Al3Cd on amorphous HfO2 by ML-DFT (r2SCAN) (remark: a learned potential made the glass) → work of separation W_sep without relaxation 1.85 J/m²